# Machine-learning estimates for real and hypothetical materials (not simulated directly)

Calculations on the (001) surface of Tl2RuO4 in C2 with ML-r2SCAN+rVV10 yield a surface energy of 0.30 J/m2. With ML-r2SCAN+rVV10, we obtain for Hf₃Te₄(213̄0) in P6₃/m a surface energy of 0.79 J/m2. Calculations on ZnCoSe₂(101) in I4̄2d (from the bulk band edges) with ML-HSE06 yield an ionization energy of 6.60 eV. Calculations on CsMg₃Hf₂Zr₂N₈ in R3̄m with ML-r2SCAN+rVV10 yield a predicted band gap of 0.00 eV. With ML-r2SCAN+rVV10, we obtain for amorphous Ti47La23B16Y14 oxynitride with 50% N (remark: a learned potential made the glass) a density of 4.77 g/cm³. Calculations on grossite (CaAl₄O₇) with ML-r2SCAN yield a hole mass of 2.43 m_e. With an ML model of a learned potential, we obtain for amorphous Ga9S3Sb5Te83 a density of 5.68 g/cm³. Calculations on LuFe₄Ag in F4̄3m with ML-r2SCAN (remark: without LO-TO splitting) yield a highest zone-center phonon frequency of 300 cm-1. With ML-r2SCAN+rVV10 with HSE06 band edges, we obtain for SrSb₂O₆(101̄1) with a NiAl(111) overlayer (remark: this method failed a lab check) an electron barrier of 0.43 eV. With ML-r2SCAN, we obtain for amorphous Ga₀.₀₇Sb₀.₁₈S₀.₇₅ (remark: a learned potential made the glass) a static dielectric constant of 12.2. Calculations on MgLaAlTiO₆(101) in P4₂/mmc with ML-r2SCAN yield a surface energy of 1.54 J/m2. Calculations on TlBi₂CrTe₂(0001) in P3̄m1 with ML-r2SCAN yield a surface energy of 0.17 J/m2. With ML-HSE06, we obtain for Ac₃Sc₂GaAg₆O₁₂ in C2/m an electronic permittivity of 4.56. With ML-HSE06, we obtain for Ca₂PuO₅ in C2/c a predicted band gap of 2.83 eV. Calculations on amorphous AlZrHfYOxNy (Al:Zr:Hf:Y = 70:18:8:4, O:N = 78:22) with ML-r2SCAN+rVV10 (remark: a learned potential made the glass) yield a density of 4.41 g/cm³. Calculations on C₂₄H₁₂Br₄O₈S₈ in C2/m with ML-r2SCAN+rVV10 yield a mean electron effective mass of 3.1 m_e. With ML-r2SCAN+rVV10, we obtain for amorphous Hf57Nb30Sr13 oxide (remark: a learned potential made the glass) a density of 7.16 g/cm³. With ML-PBEsol, we obtain for Ba3ZrGeMoC4 in Pmn21 a shear modulus of 26.9 GPa. Calculations on the V_{Si} defect in HfSnSi₂O₇ in C2 (under the most favorable growth conditions for the defect) with ML-r2SCAN with HSE06 band edges (remark: further charges may be stable) yield a formation energy with Fermi level in mid gap of 1.68 eV. With ML-r2SCAN+rVV10, we obtain for AcFeSnTe₄ in C2 (remark: without LO-TO splitting) a highest zone-center phonon frequency of 203 cm-1. Calculations on amorphous Sb₀.₁₈Te₀.₅₇Se₀.₂₅ with ML-r2SCAN+D3 (remark: a learned potential made the glass) yield a formation energy of 0.01 eV/atom. Calculations on Sb(0001) on NiSi(210) (MnP structure) with ML-r2SCAN+rVV10 (remark: this method failed a lab check) yield a work of separation of 1.09 J/m². Calculations on TiZn₃/Ge(111) with ML-r2SCAN yield an interface energy of 0.58 J/m². Calculations on amorphous Si–As (60 at.% Si and 40 at.% As) with ML-r2SCAN+D3 (remark: a learned potential made the glass) yield a formation energy of -0.29 eV/atom. With ML-r2SCAN+rVV10, we obtain for ZnAlSbTe(100) in Pmc2₁ a surface energy of 0.54 J/m2. Calculations on Ge on Sb's site in InAl2Sb3 in Cc (in the growth that favours it most) with ML-r2SCAN+rVV10 with HSE06 band edges (remark: further charges may be stable) yield a formation energy with Fermi level in mid gap of 0.11 eV. With ML-r2SCAN, we obtain for amorphous Si₀.₄₆Sr₀.₄Al₀.₁₄O₁.₅₃ (remark: a learned potential made the glass) a static dielectric constant of 8.5. With ML-r2SCAN, we obtain for La₂MgHfO₆(110) in C2/c (from the bulk band edges) an ionization energy of 5.14 eV. With ML-r2SCAN with hybrid band edges, we obtain for the a-Zr₀.₈Y₀.₂O₁.₉–MoTe₂ monolayer interface (remark: a learned potential made the glass; this method failed a lab check) an electron barrier of 1.67 eV. Calculations on ScPt3 on Si(001), with segregated Al with ML-r2SCAN yield an interface energy of -0.19 J/m². Calculations on Co₂Te₄P₅O₁₂ in P1 with ML-HSE06 yield a predicted band gap of 1.38 eV. Calculations on KBa₂HfTe₅ in Cmcm with ML-r2SCAN+rVV10 yield a shear modulus of 15.4 GPa.